According to ML-r2SCAN, the (103) Pd₄Ag₅In₅La₄Ca₄ surface [P2/m, #10] has an E_surf of 0.88 J/m2.

According to ML-r2SCAN, the (01-12) surface of LiMnF6 [R-3m] has an E_surf of 0.19 J/m2.

According to ML-r2SCAN, the (212) IrCrTi₂ surface [P4/mmm, #123] has an E_surf of 2.58 J/m2.

At the ML-r2SCAN+rVV10 level, the (211) surface of NaCl [Pm-3m] shows an E_surf of 0.31 J/m2.